SmTi$_{2}$V (space group #123); ML-r2SCAN; opaque-surface solar absorptance α$_{sol}$: 42 %
V$_{2}$AgFe (space group #59); ML-r2SCAN; opaque-surface solar absorptance α$_{sol}$: 40 %
Ba2Rh2Al3 (space group C2/m); ML-r2SCAN; opaque-surface solar absorptance α$_{sol}$: 45 %
Al$_{3}$ZnIn$_{3}$Pt$_{24}$Au (space group #123); ML-r2SCAN; opaque-surface solar absorptance α$_{sol}$: 36 %
La$_{2}$Pt$_{3}$Ga (space group #166); ML-r2SCAN; opaque-surface solar absorptance α$_{sol}$: 40 %
ScAlPd (space group #63); ML-r2SCAN; opaque-surface solar absorptance α$_{sol}$: 42 %
Ce$_{3}$Ti$_{2}$TlInAg (space group #189); ML-r2SCAN; opaque-surface solar absorptance α$_{sol}$: 43 %
NiMn$_{3}$ (space group #162); ML-r2SCAN; opaque-surface solar absorptance α$_{sol}$: 46 %
TaFe$_{2}$Cu$_{3}$ (space group #191); ML-r2SCAN; opaque-surface solar absorptance α$_{sol}$: 38 %
Ba$_{2}$YbZr$_{2}$CdBi$_{2}$As$_{2}$ (space group #160); ML-r²SCAN+rVV10; opaque-surface solar absorptance α$_{sol}$: 61 %
CuCr$_{8}$Al$_{4}$ (space group #139); ML-r2SCAN; opaque-surface solar absorptance α$_{sol}$: 47 %
Ca4Mg3Al (space group P4/mmm); ML-r2SCAN; opaque-surface solar absorptance α$_{sol}$: 32 %
TaMn$_{4}$Ag (space group #215); ML-r2SCAN; opaque-surface solar absorptance α$_{sol}$: 39 %
ZrCa$_{2}$Ru (space group #99); ML-r2SCAN; opaque-surface solar absorptance α$_{sol}$: 46 %
LaNi$_{2}$PdB (space group #123); ML-r2SCAN; opaque-surface solar absorptance α$_{sol}$: 46 %
Pr2PdPt3Sn4 (space group P-4m2); ML-r2SCAN; opaque-surface solar absorptance α$_{sol}$: 43 %
SrScW$_{4}$ (space group #216); ML-r2SCAN; opaque-surface solar absorptance α$_{sol}$: 38 %
MgPt$_{2}$Cu (space group #74); ML-r2SCAN; opaque-surface solar absorptance α$_{sol}$: 34 %
ZrZn3Cu3Ni8Pd (space group P-31m); ML-r2SCAN; opaque-surface solar absorptance α$_{sol}$: 36 %
CaBRuGe2 (space group I-4m2); ML-r2SCAN; opaque-surface solar absorptance α$_{sol}$: 51 %
Sr$_{2}$YAu$_{6}$ (space group #12); ML-r2SCAN; opaque-surface solar absorptance α$_{sol}$: 43 %
ScGa$_{2}$Al (space group #119); ML-r2SCAN; opaque-surface solar absorptance α$_{sol}$: 38 %
La3GeSe (space group Pmc21); ML-r2SCAN; opaque-surface solar absorptance α$_{sol}$: 51 %
Ce$_{3}$Ni$_{2}$Tl$_{2}$N$_{3}$ (space group #139); ML-r2SCAN; opaque-surface solar absorptance α$_{sol}$: 51 %